At the ML-r2SCAN, quasi-harmonic to first order level, YNi6Ge4 [P-6m2] shows an average linear CTE at room temperature (r2SCAN) of 12.3 ppm/°C.
According to ML-r²SCAN, thulium titanate [No. 6] has an electronic dielectric constant of 5.11.